Surrogate-model predictions

formula & functional & remark & result \\
\hline
P4132 Mo3Al2C(110) on Fm-3m Pt(110) & ML-r2SCAN+rVV10 & - & separation work 5.56 J m⁻² \\
P-3m1 CaZn2P2(0001) on Pmn21 Ag3PSe4(010) & ML-r2SCAN+rVV10 & - & separation work 0.77 J m⁻² \\
trigonal SiO$_{2}$(10-10) grown on PdF$_{4}$(010) & ML-r2SCAN+rVV10 & - & separation work 2.85 J m⁻² \\
I4/m Nb5Te4(110) on Pm-3m SmRh(100) & ML-r2SCAN+rVV10 & - & separation work 2.1 J m⁻² \\
Ag(110) grown on RbNdS$_{2}$(10-11) & ML-r2SCAN+rVV10 & this method failed a lab check: work of separation & separation work 0.59 J m⁻² \\
P-6m2 WN(10-10) on Pm-3m ScPd3(110) & ML-r2SCAN+rVV10 & - & separation work 2.39 J m⁻² \\
SrTl(100) grown on RbHoSe$_{2}$(10-11) & ML-r2SCAN+rVV10 & this method failed a lab check: work of separation & separation work 0.87 J m⁻² \\
Pd(100) grown on ZnIn$_{2}$Te$_{4}$(100) & ML-r2SCAN+rVV10 & this method failed a lab check: work of separation & separation work 1.95 J m⁻² \\
Si(111) grown on BAs(111)B & ML-r2SCAN+rVV10 & - & separation work 2.38 J m⁻² \\
SnO$_{2}$(100) grown on Ca$_{3}$SiO(001) & ML-r2SCAN+rVV10 & - & separation work 2.19 J m⁻² \\
Cmcm Pd3Te2(110) on I4/mcm Zr2Ni(101) & ML-r2SCAN+rVV10 & - & separation work 3.86 J m⁻² \\
F-43m SiC(110) on P63/mmc WSe2(0001) & ML-r2SCAN+rVV10 & - & separation work 0.41 J m⁻² \\
Ti$_{2}$InN(0001) grown on CaSO$_{4}$(001) & ML-r2SCAN+rVV10 & this method failed a lab check: work of separation & separation work 0.92 J m⁻² \\
AlAs(110) grown on CaIn$_{2}$P$_{2}$(10-10) & ML-r2SCAN+rVV10 & - & separation work 0.94 J m⁻² \\
Pd$_{3}$Sn(111) grown on SrCu$_{2}$O$_{2}$(100) & ML-r2SCAN+rVV10 & this method failed a lab check: work of separation & separation work 1.42 J m⁻² \\
Fm-3m Co2MnSn(100) on Pa-3 PtAs2(100) & ML-r2SCAN+rVV10 & this method failed a lab check: work of separation & separation work 3.19 J m⁻² \\
I4/mmm Na2HgO2(001) on P4/mmm K2PtCl4(001) & ML-r2SCAN+rVV10 & - & separation work 0.26 J m⁻² \\
Li(110) on B-ended ScB2(0001) (aluminium diboride structure) & ML-r2SCAN+rVV10 & this method has passed no lab check, and failed one on pairs that react & ideal work of separation (W$_{sep}$) 4.22 J m⁻² \\
Cu$_{2}$SnTe$_{3}$(010) grown on Ba$_{2}$ZnN$_{2}$(110) & ML-r2SCAN+rVV10 & this method failed a lab check: work of separation & separation work 0.89 J m⁻² \\
MoGe$_{2}$(101) grown on V$_{3}$Sb(100) & ML-r2SCAN+rVV10 & - & separation work 3.63 J m⁻² \\
Pt$_{3}$Sn(111)/ZnWO$_{4}$(010) & ML-r2SCAN+rVV10 & this method failed a lab check: a work of adhesion's change between two substrates & ideal work of separation (W$_{sep}$) 0.74 J m⁻² \\
ZnSe(111)A grown on trigonal La$_{2}$O$_{3}$(01-11) & ML-r2SCAN+rVV10 & - & separation work 0.59 J m⁻² \\
P63/mmc Zn(0001) on P-3m1 Sb2Te(0001) & ML-r2SCAN+rVV10 & - & separation work 0.57 J m⁻² \\
PtGeSe(010) grown on FeSe$_{2}$(101) & ML-r2SCAN+rVV10 & - & separation work 1.13 J m⁻² \\